Estimated by a model fitted to DFT

surrogate HSE06 gives a complex of an O-on-Hf antisite and substitutional Ga on the Hf site in hafnon (HfSiO4) a binding energy (positive if they attract) (Ga_Hf(-1) + O_Hf(0) → Ga_Hf–O_Hf(-1)) of 0.41 eV.

ML-HSE06 gives a complex of a vacancy on the C sublattice and a Si-on-C antisite in 4H-SiC a binding energy (positive if they attract) (Si_C(0) + v_C(+1) → Si_C–v_C(+1)) of 0.98 eV.